Estimates, from a fitted model

For each compound: ML-estimated lattice constant c [Å]; ML-estimated thermal conductivity [W/mK]; ML-estimated bulk modulus K [GPa]
Ge$_{1.6}$Ga$_{0.4}$Ni$_3$S$_2$ (R$\bar{3}$m) = 14.60 7.4 100
Ca$_{0.9}$Co$_{0.1}$O$_3$Ti (R$\bar{3}$) = 10.87 3.00 180
Cr$_2$GeSb$_4$S$_{10}$ (P4$_2$/mbc) = 15.02 0.96 35
Mn0.9Cr0.1B2 (P6/mmm) = 3.555 33.9 180
MnCs$_6$O$_4$ (P6$_3$mc) = 9.37 0.75 24
CoMg$_4$Ge$_3$ (P4/mmm) = 6.25 19.5 70
HgBi$_2$O$_6$ (P321) = 6.03 4.15 110
CdCuC$_4$N$_4$S$_4$ (I$\bar{4}$) = 7.18 1.79 15
BaMn$_{0.36}$Fe$_{1.64}$As$_2$ (I4/mmm) = 13.85 2.19 65
Pt$_2$Sb$_2$Pd (P4/nmm) = 8.60 16.3 140
Rb$_2$YNb$_2$ClO$_7$ (P4/mmm) = 15.10 1.39 56
HoAu2Ga2 (P-3m1) = 7.30 24.7 110
VPd$_2$Si$_2$ (I4/mmm) = 7.92 10.4 160
LiZr$_{24}$Mn$_3$H$_6$Se$_8$ (R$\bar{3}$) = 6.39 3.11 110
CaCdPd (P$\bar{6}$2m) = 5.30 54 65
BaAg$_2$SiSe$_4$ (I$\bar{4}$2m) = 8.40 0.495 43